# Values estimated by a neural network for real and hypothetical materials (not first-principles results)

1. crystalline NbW/a-Al2O3, with 7 O/nm² at the interface: ML-DFT-r2SCAN (remark: a learned potential made the glass; this method failed a lab check) effective metal work function 4.68 eV
2. cubic BaTe(100) grown on tetragonal Ba4As2O(101): ML-r2SCAN+rVV10 with HSE06 band edges VBO (BaTe − Ba4As2O) -0.92 eV
3. tetragonal intermetallic ZrNb3Zn5Pd7 (#129): ML-DFT-r2SCAN formation enthalpy -0.47 eV atom⁻¹
4. junction between In0.6875Al0.3125As0.5P0.5 and GaAs, strained to InAs0.0625P0.9375 (001): ML-HSE06 + spin-orbit coupling (remark: this method failed a lab check) CBO (GaAs − In0.6875Al0.3125As0.5P0.5) -0.27 eV